Rough figures, taken from calculations and perturbed at random.

For Hf on In's site next to Hf on In's site in InGaZnO4 (P2/m, an ordered alloy), the approximate hybrid DFT (HSE06) binding energy E_b for neutral defects (positive = bound) is about 0.0 eV.
The short answer is that the approximate hybrid DFT (HSE06) binding energy E_b for neutral defects (positive = bound) for Ge_Si–Oᵢ in alpha-quartz silicon dioxide (P3₂21) is 0.22 eV.
The binding energy E_b for neutral defects (positive = bound) that approximate hybrid DFT (HSE06) assigns to Ge_Zr–Y_Zr in baddeleyite (zirconium oxide) is 1.21 eV.
For Sc on Ga's site next to interstitial H in wurtzite GaN (P63mc), the approximate hybrid DFT (HSE06) binding energy E_b for neutral defects (positive = bound) is about 0.68 eV.
As for Hf_Si–Kᵢ in α-quartz silicon dioxide (remark: the host may rearrange around Hf_Si–K_i(0)), the binding energy E_b for neutral defects (positive = bound) with approximate hybrid DFT (HSE06) comes out at 1.20 eV.
